Machine-learning estimates, not calculations

* gallium(III) antimonide, gallium-vacancy-assisted migration of gallium-site germanium, charge state -1: surrogate DFT (r2SCAN) migration barrier 1.66 eV
* bulk 2H-moly disulfide, diffusion of interstitial tungsten, charge state +6: surrogate DFT (r2SCAN) migration barrier 1.63 eV
* 4H-carborundum, diffusion of interstitial nickel, charge state +2: estimated hybrid DFT (HSE06) migration barrier 2.23 eV
* tetragonal zirconium(IV) oxide, diffusion of interstitial ruthenium, charge state +4: surrogate hybrid DFT (HSE06) migration barrier 2.72 eV
* TiO2 in I41/amd, Mn migration by the interstitial mechanism, anatase, charge 0: estimated hybrid DFT (HSE06) migration barrier 0.91 eV
* fluorite-type calcium difluoride, diffusion of interstitial germanium, charge state -2: ML-hybrid DFT (HSE06) migration barrier 1.05 eV
* ZnS in F-43m, Li migration by the interstitial mechanism, zinc-blende, charge +1: ML-predicted hybrid DFT (HSE06) migration barrier 0.58 eV
* LiTaO3 in R3c, H migration by the interstitial mechanism, rhombohedral, charge -1: ML-estimated DFT (r2SCAN) migration barrier 0.76 eV
* orthorhombic disilicon dinitride oxide, diffusion of interstitial tungsten, charge state +3: surrogate hybrid DFT (HSE06) migration barrier 1.2 eV
* polar orthorhombic hafnium(IV) oxide, oxygen-vacancy-assisted migration of oxygen-site iodine, charge state +1: surrogate hybrid DFT (HSE06) migration barrier 3.46 eV
* zinc telluride, zinc-vacancy-assisted migration of zinc-site scandium, charge state -1: ML-DFT (r2SCAN) migration barrier 1.35 eV
* zincblende boron monoarsenide, diffusion of interstitial lanthanum, charge state +3: estimated DFT (r2SCAN) migration barrier 2.49 eV
* InP in F-43m, Ru migration by the interstitial mechanism, zinc-blende, charge +1: ML-estimated DFT (r2SCAN) migration barrier 0.92 eV
* MgO in Fm-3m, Nb migration by the vacancy mechanism, rock-salt, on Mg's site, paired with a vacancy of Mg, charge +1: ML-predicted DFT (r2SCAN) migration barrier 3.57 eV
* elemental silicon, silicon-vacancy-assisted migration of silicon-site silver, charge state -1: surrogate DFT (r2SCAN) migration barrier 1.61 eV
* ZrN in Fm-3m, Si migration by the vacancy mechanism, rock-salt, on N's site, paired with a vacancy of N: surrogate DFT (r2SCAN) migration barrier 4.16 eV
* Sc2O3 in Ia-3, C migration by the vacancy mechanism, bixbyite, on O's site, paired with a vacancy of O, charge 0: estimated hybrid DFT (HSE06) migration barrier 2.07 eV
* rutile germanium(IV) oxide, germanium-vacancy-assisted migration of germanium-site gallium, charge state -5: estimated DFT (r2SCAN) migration barrier 2.31 eV
* tetragonal tin(II) oxide, diffusion of interstitial lanthanum, charge state +3: ML-DFT (r2SCAN) migration barrier 1.06 eV
* garnet Y3Al5O12, diffusion of interstitial ruthenium, charge state +3: ML-DFT (r2SCAN) migration barrier 1.5 eV
* cadmium(II) telluride, tellurium-vacancy-assisted migration of tellurium-site fluorine, charge state +1: ML-estimated DFT (r2SCAN) migration barrier 1.6 eV
* gallium monophosphide, diffusion of interstitial bromine, charge state -1: ML-estimated DFT (r2SCAN) migration barrier 0.92 eV
* wurtzite beryllium monoxide, diffusion of interstitial phosphorus, charge state +3: estimated DFT (r2SCAN) migration barrier 2.3 eV
* C in Fd-3m, Cl migration by the vacancy mechanism, diamond-cubic, on C's site, paired with a vacancy of C, charge 0: surrogate DFT (r2SCAN) migration barrier 7.03 eV